Surrogate-model predictions

## cubic HoRh (110) on a hexagonal Be (0001) substrate
estimated r²SCAN+rVV10 results
separation work: 2.95 J m-2

## TiSi$_2$ (010) (Cmcm) on a monoclinic NdS$_2$ (010) substrate
estimated r²SCAN+rVV10 results
remark: this method failed a lab check: work of separation
separation work: 1.9 J m-2

## tetragonal BaS$_3$ (101) on a cubic Ge (111) substrate
estimated r²SCAN+rVV10 results
separation work: 1.01 J m-2

## Fm-3m TaN(100) on R-3m KLaO2(0001)
estimated r²SCAN+rVV10 results
remark: this method failed a lab check: work of separation
separation work: 0.29 J m-2

## tetragonal ZrO$_2$ (100) on a cubic TlCl (100) substrate
estimated r²SCAN+rVV10 results
separation work: 0.34 J m-2

## tetragonal Hf$_2$Si (001) on a hexagonal ZrB$_2$ (10$\bar{1}$1) substrate
estimated r²SCAN+rVV10 results
separation work: 4.51 J m-2

## cubic V (100) on a trigonal BaSb$_2$O$_6$ (11$\bar{2}$0) substrate
estimated r²SCAN+rVV10 results
remark: this method failed a lab check: work of separation
separation work: 3.94 J m-2

## Tl (0001) on a ZrC (110) substrate
estimated r²SCAN+rVV10 results
remark: this method has passed no lab check, and failed one on pairs that react
ideal work of separation (W$_{sep}$): 1.83 J m-2

## Pm-3m PaIr3(111) on Fm-3m YP(100)
estimated r²SCAN+rVV10 results
separation work: 2.36 J m-2

## tetragonal TaRu (101) on a tetragonal In (001) substrate
estimated r²SCAN+rVV10 results
separation work: 2.43 J m-2

## cubic LuMg (100) on a hexagonal Be (0001) substrate
estimated r²SCAN+rVV10 results
separation work: 3 J m-2

## cubic NdSb (100) on an orthorhombic Pd$_3$Te$_2$ (010) substrate
estimated r²SCAN+rVV10 results
separation work: 1.39 J m-2

## P63/mmc La(0001) on Fm-3m ZrO2(111)
estimated r²SCAN+rVV10 results
remark: this method failed a lab check: work of separation
separation work: 1.62 J m-2

## Fd-3m LuIr2(111) on Fd-3m LaRu2(111)
estimated r²SCAN+rVV10 results
separation work: 4.04 J m-2

## orthorhombic V$_2$C (010) on a hexagonal NbB$_2$ (10$\bar{1}$1) substrate
estimated r²SCAN+rVV10 results
separation work: 4 J m-2

## Au (001) on a Pd$_2$Si (10$\bar{1}$1) substrate
estimated r²SCAN+rVV10 results
remark: this method has passed no lab check, and failed one on pairs that react
ideal work of separation (W$_{sep}$): 2.49 J m-2